ordered Al0.5Ga0.5Te0.5Se0.5 (R3m), temperature: 300; ML-r2SCAN+rVV10; r2SCAN-BTE orientationally averaged lattice thermal conductivity at 300 K in the isotopically pure limit: 15.1 W/(m·K)